Estimates for ideal, clean interfaces

## YN (100) (Fm-3m)/NaErS$_2$ (10-14) (R-3m) stack
estimated r2SCAN+rVV10 results
work of separation W$_{sep}$: 0.73 J m-2

## P63/mmc Nb4AlC3(0001) on Fm-3m NiSi2(110)
estimated r2SCAN+rVV10 results
work of separation W$_{sep}$: 4.1 J m-2

## Mo (110) (Im-3m)/Ti$_2$O$_3$ (0001) (R-3c) stack
estimated r2SCAN+rVV10 results
work of separation W$_{sep}$: 2.31 J m-2

## Pm-3m ZrRu(110) on Cmc21 HfGeTe4(010)
estimated r2SCAN+rVV10 results
remark: this method failed a lab check: work of separation
work of separation W$_{sep}$: 1.8 J m-2

## Os (0001) in contact with N-terminated Ti$_3$AlN (111)
estimated r2SCAN+rVV10 results
remark: this method has passed no lab check, and failed one on pairs that react
work of separation W$_{sep}$: 4.54 J m-2

## AgAlTe$_2$ (110) (I-42d)/Sr$_2$NI (10-14) (R-3m) stack
estimated r2SCAN+rVV10 results
work of separation W$_{sep}$: 0.7 J m-2

## Fm-3m LiI(110) on P-4m2 AlInAs2(112) [zincblende (110)]
estimated r2SCAN+rVV10 results
work of separation W$_{sep}$: 0.64 J m-2

## BaH$_2$ (001) (Pnma)/HoN (100) (Fm-3m) stack
estimated r2SCAN+rVV10 results
work of separation W$_{sep}$: 0.76 J m-2